Surrogate-model predictions for materials that may not exist (not calculations):

Calculations on amorphous Si0.77Mg0.23O1.541N0.152 with ML-HSE06 (remark: a learned potential made the glass) yield an estimated E_g including tail states of 4.90 eV. Calculations on Sn (space group Cmce) with ML-r2SCAN+rVV10 yield an average linear thermal expansivity at T = 300 K of 12.0 ×10⁻⁶ K⁻¹. With ML-r2SCAN+rVV10, we obtain for a stack of two BaAsSe3 monolayers (remark: this method failed a lab check) a work of separation W_sep of 0.283 J/m2. Calculations on the interface of PbZr0.25Sn0.75O3 with YInO3, (001) orientation, at the in-plane lattice constant of SrTiO3 with an ML model of a dielectric-dependent hybrid + spin-orbit coupling (remark: this method failed a lab check) yield a valence-band edge of PbZr0.25Sn0.75O3 above that of YInO3 of 0.47 eV. Calculations on FeHg2 (space group Cm) with ML-r²SCAN yield a plasma frequency of 4.83 eV. With ML-r2SCAN with HSE06's shift, we obtain for amorphous As50Ge50 (remark: a learned potential made the glass; this method failed a lab check) an estimated Tauc gap of 0.63 eV. Calculations on a TaB2(10-12) contact to AgAlS2(103) with ML-r2SCAN+rVV10 with HSE06 band edges (remark: this method failed a lab check) yield an n-type Schottky barrier of 1.44 eV. With ML-r2SCAN+rVV10 with HSE06 band edges, we obtain for a CuAl2(101) contact to BaSrTi2O6(110) [perovskite (100)] (remark: this method failed a lab check) an n-type Schottky barrier of 0.12 eV. With ML-r²SCAN, we obtain for LiAgCaZn3Ac2O8 (space group P1) an estimated energy gap of 2.07 eV. With ML-r²SCAN, we obtain for BaSrLa6Si3O19 (space group P1) an electronic part of the relative permittivity (ε_el) of 3.64. With an ML model of a learned potential, we obtain for amorphous S68Sr32 oxynitride with 14% N a mass density (ρ) of 3.56 g/cm³. With ML-r²SCAN, we obtain for Hf8Co4Re2Pt7 intermetallic (space group I4/mmm) a ΔH_f of -0.80 eV atom⁻¹. With ML-r²SCAN, we obtain for SrZnHf2O6 (space group P-1) a ΔH_f of -3.22 eV atom⁻¹. With ML-DD-RSH-CAM, we obtain for a vacancy on the Te sublattice (V_Te) in ordered MgTe0.75S0.25 (space group Pmn2_1) (remark: further charges may be stable) a charge-state transition level (0/−) referenced to the VBM of 3.50 eV. Calculations on Y at the Ba position (Y_Ba) in BaNbSbO6 (space group P-31c) with ML-r2SCAN with HSE06 band edges (remark: further charges may be stable) yield a charge-state transition level (0/−) referenced to the VBM of 3.94 eV. With ML-r2SCAN+rVV10, we obtain for barium uranium bromide (BaUBr6) (space group Cc) an estimated energy gap of 1.00 eV. Calculations on Ga2Mg2Zn3 intermetallic (space group C2/m) with ML-r²SCAN yield a ΔH_f of -0.05 eV atom⁻¹. With ML-r²SCAN, we obtain for TiW/a-Al2O3, interfacial oxygen 2 nm⁻² (remark: a learned potential made the glass; this method failed a lab check) a gate electrode EWF of 3.88 eV. With ML-r2SCAN with HSE06's shift, we obtain for amorphous Ga41Sb13Te23Se23 (remark: a learned potential made the glass; this method failed a lab check) an estimated Tauc gap of 0.95 eV. Calculations on nickel bismuth nitride (Ni3BiN) (space group P4/nnc) with ML-r2SCAN+rVV10 yield a bulk modulus of 153 GPa. With ML-r2SCAN+rVV10, we obtain for silver iridium sulfide (AgIrS2) (space group R-3m) a ΔH_f of -0.37 eV atom⁻¹. Calculations on the (101) surface of Ba2MnMoO6 (space group I4/m) (from the bulk band edges) with ML-r2SCAN+U yield an IP of 3.24 eV. Calculations on Te4SbS2 (space group Cmcm) with ML-r2SCAN+rVV10 yield an estimated energy gap of 0.00 eV. Calculations on copper zinc indium sulfide (CuZn2InS4) (space group I-42m) with ML-r²SCAN yield an effective mass of electrons of 0.176 m0.